Machine-learning estimates, not calculations

Fm-3m Co2MnSn(100) on P4/nmm CaHCl(001) was studied in ML-r²SCAN+rVV10 (remark: this method failed a lab check: work of separation), where its interfacial work of separation equals 0.6 J m-2.
Within ML-r²SCAN+rVV10, a MgAu(111)/AuZn(110) junction is found to have an interfacial work of separation of 2 J m-2.
Within ML-r²SCAN+rVV10, a Fe₃O₄(111)/Pd₂B(101) junction is found to have an interfacial work of separation of 2 J m-2.
Within ML-r²SCAN+rVV10, Be(0001) on GaN(11−20) (wurtzite structure) (remark: this method failed its lab check) is found to have an interfacial work of separation of 1.9 J m-2.
Cu(111) on SrMoO3(110) (cubic perovskite structure) was studied in ML-r²SCAN+rVV10 (remark: this method has passed no lab check, and failed one on pairs that react), where its interfacial work of separation equals 1.4 J m-2.
a HfIr₃(111)/LaRh₂(111) junction was studied in ML-r²SCAN+rVV10, where its interfacial work of separation equals 4 J m-2.
Within ML-r²SCAN+rVV10, an AlTi₄N₃(0001)/Zr₅Si₃(0001) junction is found to have an interfacial work of separation of 4.2 J m-2.
Al(001) on MoO2(010) (tugarinovite structure) was studied in ML-r²SCAN+rVV10 (remark: this method has passed no lab check, and failed one on pairs that react), where its interfacial work of separation equals 2.6 J m-2.
Within ML-r²SCAN+rVV10, an In(001)/NbRh₃(100) junction is found to have an interfacial work of separation of 3.4 J m-2.
Within ML-r²SCAN+rVV10, a K₃OI(110)/ZrSe₃(001) junction is found to have an interfacial work of separation of 0.3 J m-2.
P4/nmm LaOF(001) on P63/mmc WS2(0001) was studied in ML-r²SCAN+rVV10, where its interfacial work of separation equals 0.4 J m-2.
Within ML-r²SCAN+rVV10, I4/mcm Fe2B(101) on Pbam Ru5Si3(010) is found to have an interfacial work of separation of 4.5 J m-2.
Within ML-r²SCAN+rVV10, a ZnSnP₂(110)/PtO₂(100) junction is found to have an interfacial work of separation of 2.3 J m-2.
Within ML-r²SCAN+rVV10, an AlNbO₄(001)/NaRhO₂(0001) junction is found to have an interfacial work of separation of 0.7 J m-2.
Within ML-r²SCAN+rVV10, Fm-3m ZrN(100) on I41/amd ZrSiO4(110) (remark: this method failed a lab check: work of separation) is found to have an interfacial work of separation of 1 J m-2.
a NdSe(100)/Sr(101̄0) junction was studied in ML-r²SCAN+rVV10, where its interfacial work of separation equals 0.8 J m-2.
Within ML-r²SCAN+rVV10, a ZrRu(100)/TbZn(100) junction is found to have an interfacial work of separation of 4.2 J m-2.
a LaPd₃(100)/PbF₄(001) junction was studied in ML-r²SCAN+rVV10 (remark: this method failed a lab check: work of separation), where its interfacial work of separation equals 6.6 J m-2.
a NdPt₂(110)/PdSb₂(110) junction was studied in ML-r²SCAN+rVV10, where its interfacial work of separation equals 2.5 J m-2.
I4/mcm Ta2B(101) on Pnnm FeP2(001) was studied in ML-r²SCAN+rVV10 (remark: this method failed a lab check: work of separation), where its interfacial work of separation equals 4.2 J m-2.
Within ML-r²SCAN+rVV10, a tetragonal GeO₂(100)/Cu₂CdSiTe₄(001) junction is found to have an interfacial work of separation of 0.4 J m-2.
Within ML-r²SCAN+rVV10, a bcc W(110)/LaGaO₃(001) junction (remark: this method failed a lab check: work of separation) is found to have an interfacial work of separation of 2.4 J m-2.
a ScPt₃(100)/BaZnOS(010) junction was studied in ML-r²SCAN+rVV10 (remark: this method failed a lab check: work of separation), where its interfacial work of separation equals 1.4 J m-2.
Within ML-r²SCAN+rVV10, a TlF₃(010)/Li₃PO₄(100) junction is found to have an interfacial work of separation of 0.8 J m-2.
Within ML-r²SCAN+rVV10, a ZrMo₂(111)/Cu₃Au(111) junction is found to have an interfacial work of separation of 3.9 J m-2.
Within ML-r²SCAN+rVV10, an IrGe(001)/YB₄(100) junction is found to have an interfacial work of separation of 2.7 J m-2.
a MoSi₂(001)/Bi₂Ir₂O₇(100) junction was studied in ML-r²SCAN+rVV10, where its interfacial work of separation equals 2.3 J m-2.
Within ML-r²SCAN+rVV10, a Ta₂AlC(0001)/tetragonal MoO₂(100) junction is found to have an interfacial work of separation of 3.8 J m-2.
Within ML-r²SCAN+rVV10, a Ba₂PbO₄(112)/GaS(0001) junction is found to have an interfacial work of separation of 0.3 J m-2.
a TiC(100)/YGa₂(101̄1) junction was studied in ML-r²SCAN+rVV10, where its interfacial work of separation equals 1.8 J m-2.
a Pt₂Si(112)/NaH(100) junction was studied in ML-r²SCAN+rVV10 (remark: this method failed a lab check: work of separation), where its interfacial work of separation equals 1.1 J m-2.
a ScGe(001)/Ti₃Ge(101) junction was studied in ML-r²SCAN+rVV10, where its interfacial work of separation equals 2.7 J m-2.